Machine-learning estimates, not calculations

Task: estimate the ML-estimated r2SCAN+rVV10 result for P6222 NbSi2(0001) on P-3m1 Ta2C(01-11).
Answer: work of separation 3.88 J m-2

Task: estimate the ML-estimated r2SCAN+rVV10 result for monoclinic Ni₃Sn₄(100) on a trigonal Sm₂O₂S(0001) substrate (remark: this method failed a lab check: work of separation).
Answer: work of separation 1.29 J m-2